Estimates, from a fitted model

Columns: ML-estimated Debye temperature [K]; ML-estimated average volume per atom [Å³]; ML-estimated room-temperature thermal conductivity [W/(m K)]; ML-estimated compression modulus [GPa]; ML-estimated shear modulus [GPa]
Ti3CoC2, 600 11.64 19.6 192 105
LuGa2, 282 19.67 21.2 82 52
orthorhombic SrSi0.02C0.98O3 (space group No. 62), 413 12.84 1.26 62 31.4
Pt2SnN, 193 15.26 15.8 170 40.1
Zr0.25Ti0.75O2, 615 10.72 3.17 177 82
KLa4AuS8, 248 24.6 0.87 58 27.9
SrFe2Y2, 206 27.9 4.25 37.3 16.0
Zn2PbO4, 340 12.26 4.27 155 45.6
MgSiPt3, 252 15.21 15.5 182 69
SrSm2Sn2O7, 413 14.41 1.69 135 64
V3Co2Ni2BiSb2, 276 15.68 2.60 123 49.5
SeCdPt, 182 19.93 6.3 106 25.4
YHg2.95P0.05, 150 22.6 16.2 72 19.6
Ti0.288W0.672V0.21Cr1.83, 443 13.47 26.8 235 99
Sr2CuTe0.45W0.55O6, 390 12.49 2.13 132 57
Mn0.61Mo0.39B2, 815 8.22 34.2 224 177